Estimates, from a fitted model

Columns: ML-estimated band gap [eV]; ML-estimated Debye θ [kelvin]; ML-estimated bulk modulus [GPa]; ML-estimated static dielectric constant
K1.75Cs0.25Hg3Sn2S8 = 2.47 160 21.9 13.1
Cd0.8Sn0.2Te = 1.11 161 34.3 19.4
Ba2MgCl2O2 (space group I4/mmm) = 5.09 293 58 12.3
KSmSiS4 = 3.44 239 27.6 10.9
Sn0.99Cu0.01S2 = 2.14 230 29.9 13.6
LiLa3GeSe7 (space group P63) = 2.13 234 52 15.7
Cs2AgBi0.89Sb0.11Br6 = 2.14 137 23.7 13.2
Rb2VCuO4 = 1.95 266 43.9 8.1
Ce1.95Er0.05O3 = 2.55 355 113 20.2
Ce0.71Gd0.29O2 = 3.13 429 192 22.9
KAg2Sb = 0.77 149 31.8 15.4
LiZn2AlO4 = 4.79 512 115 7.3
Ce2SnSe5 = 0.90 226 64 22.8
Sr3YNb3O12 = 4.20 453 124 35.4
BeSn2As4Zn = 0.98 315 67 13.7
Sn0.79Ge0.21S = 1.27 224 35.2 29.3
SrScCuO3 = 3.56 416 117 14.6
K2HfTeO6 = 3.74 553 151 18.3
La0.25Ce0.75N = 0.97 367 128 41.9
Ba3Tb3Ga2Sb3P4 = 0.53 243 51 19.7
KNaF2 = 10.53 396 38.6 5.6
La4Fe2O9 = 2.86 398 127 20.9
CuBiSeCl2 = 1.19 192 41.2 26.8
Cd3Cl2.7I0.3BiSe3 = 1.97 169 31.3 24.3
Y3CuS7Si = 2.59 338 75 13.6
La2CoAlO6 = 2.16 507 182 20.6
Gd1.84Nd0.16O3 = 5.46 375 136 15.3
Nd0.2Pr0.8GaSe3 = 1.72 229 55 16.7
Mg3B50N8 = 2.76 1243 204 10.4
LaMn0.99Ir0.01AsO = 1.01 284 71 19.2
BaCaNdTeO3 = 2.55 283 69 18.4
Cs3Ru2Br9 = 1.42 113 12.3 7.0